Estimated by a model fitted to DFT

Q: What does ML-r2SCAN give for Te on O moving with a neighbouring V_O in the 0 charge state in polar orthorhombic HfO2?
A: The kinetic barrier to long-range diffusion is 3.1 eV.

Task: estimate the ML-HSE06 result for Y on Ga's site next to a vacancy of Ga in wurtzite GaN.
Answer: binding energy of the -3 complex 0.57 eV

Q: What does ML-estimated HSE06 give for Hf substituting for Ga paired with a Si_Ga substitution in InGaZnO4 in P2/m (an ordered alloy)?
A: The energy lowering upon pairing, Hf_Ga(+1) + Si_Ga(+1) → Hf_Ga–Si_Ga(+2) is -0.13 eV.

Q: What does ML-HSE06 give for the 1NN complex of the Zr_Ti substitutional defect with C at a site normally held by Sr in tetragonal SrTiO3 in I4/mcm?
A: The binding energy (positive if they attract) (C_Sr(+2) + Zr_Ti(0) → C_Sr–Zr_Ti(+2)) is 0.21 eV.